## RbYS2 (#166), Ba-on-Rb substitution
ML-r2SCAN+rVV10 with HSE06 band edges results
remark: further charges may be stable
ε(0/+) − E_v: 3.17 eV

## Na2CaZnAs2 (Pmc21), As vacancy
ML-HSE06 results
remark: further charges may be stable
ε(0/+) − E_v: 0.95 eV

## yttrium phosphide (YP) (#216), Y-on-P antisite
ML-HSE06 results
remark: further charges may be stable
ε(0/+) − E_v: 1.64 eV

## KBH4 (P42/nmc), Ba on K's site
ML-HSE06 results
remark: further charges may be stable
ε(0/+) − E_v: 6.42 eV

## AgGaTe2 (I-42d), Ga on Te's site
ML-r2SCAN+rVV10 with HSE06 band edges results
remark: further charges may be stable
ε(0/+) − E_v: 0.35 eV

## Zr2TiS6 (#12), Nb-on-Ti substitution
ML-HSE06 results
remark: further charges may be stable
ε(0/+) − E_v: 0.90 eV

## Ra2ZnN2 (I4/mmm), interstitial H
ML-r2SCAN with HSE06 band edges results
remark: further charges may be stable
ε(0/+) − E_v: 1.16 eV

## lead aluminate (PbAl2O4) (#4), Tm-on-Pb substitution
ML-r2SCAN with HSE06 band edges results
remark: further charges may be stable; 4f levels left out
ε(0/+) − E_v: 3.93 eV